Estimates for ideal, clean interfaces

Crystal  Functional  Remark  Result
perovskite Ti3AlC(100)/tetragonal BaWO4(001) junction  surrogate r2SCAN+rVV10  this method failed a lab check: work of separation  interface separation energy 1.41 J/m2
Fm-3m Ac(111) on P42/mnm RuO2(101)  surrogate r2SCAN+rVV10  -  interface separation energy 4.09 J/m2
cubic ZnS(110)/cubic KTaO3(110) junction  surrogate r2SCAN+rVV10  -  interface separation energy 0.98 J/m2
Fe(110) on B-ended ReB2(0001) (rhenium diboride structure)  surrogate r2SCAN+rVV10  this method has passed no lab check, and failed one on pairs that react  work of interfacial separation per unit area 4.79 J/m2
interface between Cr(110) and rutile-type GeO2(101)  surrogate r2SCAN+rVV10  this method failed a lab check: a work of adhesion's change between two substrates  work of interfacial separation per unit area 3.53 J/m2
Fm-3m LuS(100) on Pm-3m YPt3(100)  surrogate r2SCAN+rVV10  -  interface separation energy 3.53 J/m2
L12 HfIr3(100)/cubic ZrMo2(110) junction  surrogate r2SCAN+rVV10  -  interface separation energy 5.99 J/m2
D0a TaNi3(010)/cubic BaF2(110) junction  surrogate r2SCAN+rVV10  this method failed a lab check: work of separation  interface separation energy 1.22 J/m2